compound & symmetry & system & theory & remark & result \\
\hline
trigonal Al₅Rb₃Sb₄As₂ & P3c1 & - & ML-r2SCAN+rVV10 & - & energy of formation -0.5 eV per atom \\
cubic O₃Os₃Si₈Sb & Pm3̄m & - & ML-r²SCAN & - & bulk modulus 177 GPa \\
GeGa4O7 & Pmn21 & - & ML-HSE06 & - & electronic permittivity 3.1 \\
tetragonal Ga₃Sc₄PdY₂ & P4̄m2 & - & ML-r²SCAN & - & plasma frequency 2.2 eV \\
orthorhombic PdSr₂SeS₂ & Pbcn & - & ML-r²SCAN & - & electronic permittivity by r2SCAN 6.8 \\
Cs2ZrF6 & P-3m1 & - & ML-r²SCAN & - & energy of formation -3.7 eV per atom \\
tetragonal Al₂RuIrSr & P4/nmm & - & ML-r²SCAN & - & predicted band gap 0.0 eV \\
rhombohedral SrHfLa₂O₆ & R3̄ & (112̄3) surface plane, from the bulk band edges & ML-HSE06 & - & ionization potential 6.1 eV \\
monoclinic SnMg₈Ge₇As₁₂P₄ & C2/m & - & ML-r²SCAN & - & mean lattice thermal conductivity with one isotope of each element at 300 K by the Boltzmann equation in r2SCAN 7 W/(m K) \\
Ba7Ce(BO3)6 & R-3 & F on O's site & ML-DD-RSH-CAM & further charges may be stable & transition level above valence band (+1/0) 3.8 eV \\
monoclinic In₂SrBa₆ & C2/m & - & ML-r2SCAN, from the Fermi surface & - & mean plasma frequency 1.5 eV \\
monoclinic PdSi₁₅B₈P₈ & C2 & - & ML-r²SCAN & - & predicted band gap 0.0 eV \\
cubic KGePd₂Au & Im3̄ & - & ML-r²SCAN & - & energy of formation -0.3 eV per atom \\
tetragonal InSeI & I4₁/a & (100) surface plane & ML-r²SCAN & - & ionization potential 6.6 eV \\
trigonal ZrTe₂(0001) on a cubic YNiBi(110) substrate & - & - & ML-r2SCAN+rVV10 & this method failed a lab check & work of separation 0.9 J/m² \\
Ba2Ti3O8 & C2/m & (110) surface, from the bulk band edges & ML-HSE06 & - & ionization potential 5.8 eV \\
cubic BN(110) on an orthorhombic Sn₂S₃(101) substrate & - & - & ML-r2SCAN+rVV10 with HSE06 band edges & - & valence offset (film less substrate) -2.5 eV \\
LaBi3Se6 & P21/m & - & ML-r2SCAN+rVV10 & - & hole mass 1.1 m_e \\
cubic CdS(110) on a triclinic Mg₂V₂O₇(010) substrate & - & - & ML-r2SCAN+rVV10 & this method failed a lab check & work of separation 0.5 J/m² \\
I in Al at 550 K & - & - & ML-r²SCAN & - & free energy of segregation to grain boundaries -1.8 eV \\
Zn solute in Al at 400 K & - & - & ML-r²SCAN & - & free energy of segregation to grain boundaries -0.2 eV \\
rhombohedral Zr₃AgS₆ & R3̄ & - & ML-r²SCAN & - & resistivity at 300 K 111 μΩ cm \\
In₀.₁₈₇₅Al₀.₆₈₇₅Ga₀.₁₂₅As₀.₃₇₅P₀.₆₂₅/In₀.₇₅Al₀.₂₅P heterojunction on GaAs(001) & - & - & ML-HSE06 + spin-orbit coupling & this method failed a lab check & electron barrier from the first layer into the second 0.1 eV \\
orthorhombic Ir₅Y₂B₄ & Fmmm & (001) surface plane & ML-r²SCAN & - & work function 3.8 eV \\